# Properties predicted by machine learning for materials that may not exist (not calculations)

compound	space group	case	theory	result
LaPd₃In₄	P4/mmm, #123	-	ML-DFT-r2SCAN	permittivity at 633 nm (ε2) 12
K₃WO₄Cl	I4̄, #82	-	ML-DFT-r2SCAN	Poisson ratio 0.30
MnAg₄Au₅	P4/mmm, #123	-	ML-DFT-r2SCAN	highest plasma frequency 7.2 eV
C₈H₂Cu₂Se₆	R3̄, #148	-	ML-r²SCAN+rVV10	hole mass (in the ab plane) 2.1 m_e
Cd₂SeO₅	C2/c, #15	point defect V_O	ML-r²SCAN, against HSE06's band edges	defect's deepest level, from the nearer band edge 0.8 eV
Bi₂Se₉	C2/c, #15	-	ML-r²SCAN+rVV10	Debye temperature of the mean phonon frequency 226 K
Ag₂CoO₂	I4₁/acd, #142	-	ML-r²SCAN+U	net moment 0.00 μB per atom
ScBi₂SbO₆	R3, #146	-	ML-DFT-r2SCAN	electron mass (in the ab plane) 0.8 m_e